Machine-learning estimates, not calculations

crystal & symmetry & system & method & remark & result \\
\hline
monoclinic ZrO2 & - & W substituting for Zr adjacent to the Si_O substitutional defect & surrogate HSE06 & - & binding energy (positive if they attract) (Fermi level at the host's own trapped hole's level) -1.67 eV \\
silicon & - & Na at an interstitial site adjacent to Mg substituting for Si & surrogate HSE06 & shallow levels aren't counted & ε(0/-1) above the valence band maximum 0.26 eV \\
Al2O3 & C2/m & +1 state of the W interstitial, θ-phase & ML-r2SCAN & - & migration barrier 0.86 eV \\
4H-SiC & - & complex of Pd at a site normally held by C and the Cr interstitial at nearest-neighbour separation & ML-predicted HSE06 & shallow levels aren't counted & location of ε(+3/+2) above the valence band edge 0.01 eV \\
monoclinic HfO2 & - & Te on O's site next to interstitial O & ML-predicted HSE06 & - & pair binding energy at total charge -2 0.83 eV \\
hexagonal La2O3 & P-3m1 & C on La's site next to interstitial Cr & ML-estimated HSE06 & - & energy released by the reaction C_La(+1) + Cr_i(+2) → C_La–Cr_i(+3) 1.46 eV \\